Surrogate-model predictions

ML-HSE predicts that the C–P complex (C(O)–P(Si)) in sinoite (disilicon dinitride oxide) has a binding energy (positive if they attract) (Fermi level at mid-gap) of 1.93 eV.
ML-estimated r²SCAN predicts that Y migration by the vacancy mechanism in ZnO (P63mc) (wurtzite, on Zn's site, paired with a vacancy of Zn, charge -1) has a migration barrier of 1.28 eV.
ML-estimated HSE predicts that the Zn–Cu complex (Zn(Si)–Cu(i)) in quartz (silica) (P3221) has a binding energy (positive if they attract) (between neutral defects) of 7.43 eV.
ML-HSE gives the O–K complex (O(Si)–K(i)) in 4H-silicon carbide (remark: shallow levels aren't counted) a transition level above valence band (+1/0) of 2.16 eV.
ML-predicted r²SCAN predicts that the Ru–vacancy pair moving on the Si sublattice in fluorite-type nickel disilicide has a migration barrier of 1.98 eV.
ML-estimated r²SCAN predicts that the Sr–vacancy pair moving on the Si sublattice in fluorite-type cobalt disilicide has a migration barrier of 2.39 eV.
estimated r²SCAN predicts that vanadium hopping between interstitial positions in bixbyite scandium oxide (net charge +5) has a migration barrier of 1.83 eV.
surrogate HSE predicts that the Ge–Te complex (Ge(Mg)–Te(O)) in periclase (magnesium oxide) has a binding energy (positive if they attract) (Ge_Mg(+2) + Te_O(+2) → Ge_Mg–Te_O(+4)) of -0.79 eV.